ML estimates for materials that may not exist (not calculations)

[an ML model of a dielectric-dependent hybrid with spin–orbit coupling] CaTiO₃/AgNbO₃ heterojunction, (001) orientation, at the in-plane lattice constant of LaAl₀.₅Ga₀.₅O₃ (remark: this method failed a lab check): electron barrier from the first layer into the second = -0.89 eV
[an ML model of a dielectric-dependent hybrid with spin–orbit coupling] β-Al0.75Ga1.25O3/β-AlGaO3 on β-Al0.25Ga1.75O3(010) (remark: this method failed a lab check): electron barrier from the first layer into the second = 0.31 eV
[an ML model of a dielectric-dependent hybrid with spin–orbit coupling] PbHf₀.₂₅Sn₀.₇₅O₃/BiYO₃ heterojunction, (001) orientation, at the in-plane lattice constant of PbHf₀.₂₅Sn₀.₇₅O₃ (remark: this method failed a lab check): electron barrier from the first layer into the second = 0.48 eV
[an ML model of a dielectric-dependent hybrid with spin–orbit coupling] β-Al₀.₇₅In₀.₅Ga₀.₇₅O₃/β-Al₁.₂₅In₀.₅Ga₀.₂₅O₃ heterojunction, (010) orientation, at the in-plane lattice constant of β-In₀.₂₅Ga₁.₇₅O₃ (remark: this method failed a lab check): electron barrier from the first layer into the second = 0.43 eV